Calculated results with some random noise added

approximate HSE06 hybrid DFT predicts that the $\mathrm{P_{Si}}$–$\mathrm{P_{Si}}$ pair in 4H-SiC has an E$_b$ for $\mathrm{P_{Si}}^{+}$ + $\mathrm{P_{Si}}^{+}$ + 2 e⁻ -> ($\mathrm{P_{Si}}$-$\mathrm{P_{Si}}$)$^{0}$ (positive = bound) of 0.05 eV.
approximate HSE06 hybrid DFT gives the $\mathrm{S_{O}}$–$\mathrm{Li_{i}}$ pair in monoclinic HfO$_2$ (remark: S_O–Li_i(+5) may not be converged; a level of S_O–Li_i may be missing) an E$_b$ for $\mathrm{S_{O}}^{4+}$ + $\mathrm{Li_{i}}^{+}$ -> ($\mathrm{S_{O}}$-$\mathrm{Li_{i}}$)$^{5+}$ (positive = bound) of -0.6 eV.